Al3 La1 Mg2 (P6/mmm, no. 191) was studied in ML-r²SCAN, where its electrical resistivity at 300 K equals 20.2 μΩ cm.

Mn-doped Au at 500 K was studied in ML-r²SCAN, where its grain boundary segregation free energy equals -0.05 eV.

Within ML-r²SCAN, amorphous HfO₂–Sc₂O₃ (91.3 mol% HfO₂, 8.7 mol% Sc₂O₃) (remark: a learned potential made the glass) is found to have a static dielectric constant of 19.4.

Cr2 F14 Mo1 Rb2 (Immm, no. 71) was studied in ML-r2SCAN+U and HSE06, where its optical permittivity ε_opt equals 2.21.

Within ML-r²SCAN, B4 Hf1 Y1 (Immm, no. 71) is found to have a plasma energy ħω_p of 5.22 eV.

Ni3Cu (P63/mmc) was studied in ML-r²SCAN, where its shear elastic modulus equals 82 GPa.

Within ML-HSE06 with spin–orbit coupling, the CdS₀.₃₇₅Se₀.₅₆₂₅Te₀.₀₆₂₅/InGaSb (12.5% In) heterojunction, coherently strained to (001)-oriented In₀.₅Ga₀.₅Sb (remark: this method failed a lab check) is found to have a conduction band offset (In₀.₁₂₅Ga₀.₈₇₅Sb relative to CdS₀.₃₇₅Se₀.₅₆₂₅Te₀.₀₆₂₅) of 0.30 eV.

H2 Na1 O4 V1 (P2₁, no. 4) was studied in ML-GW (G0W0 from r2SCAN), where its predicted band-gap energy equals 6.40 eV.